* La3Sb2S (P-3m1): ML-r2SCAN+rVV10 volume-normalised absorption cross-section of a small spherical particle in water over 700–1350 nm 7.6 μm²/μm³